Estimated by a model fitted to DFT

crystal & theory & remark & work of separation [J/m²] \\
\hline
cubic Mo(100) with a monoclinic MoTe$_2$(001) overlayer & ML-predicted r²SCAN+rVV10 & - & 2.17 \\
monoclinic BaBiO$_3$(001) with a hexagonal Ti$_2$AlC(0001) overlayer & ML-predicted r²SCAN+rVV10 & this method failed a lab check: work of separation & 5.1 \\